cubic GaAs(100) with an orthorhombic GdAlO3(100) overlayer, fit 2 by ML-r²SCAN+rVV10 with HSE06 band edges (remark: 4f levels left out) => valence offset (film less substrate) -3.85 eV
rhombohedral Al2O3(0001) with a monoclinic ScAl3N4(010) [wurtzite (11-20)] overlayer by ML-r²SCAN+rVV10 with HSE06 band edges => valence offset (film less substrate) 1.76 eV
hexagonal CrSi2(10-10) with a cubic BN(110) overlayer by ML-r²SCAN+rVV10 with HSE06 band edges => valence offset (film less substrate) -2.76 eV
trigonal BaMg2As2(0001) with an orthorhombic GeS(100) overlayer by ML-r²SCAN+rVV10 with HSE06 band edges => valence offset (film less substrate) -0.31 eV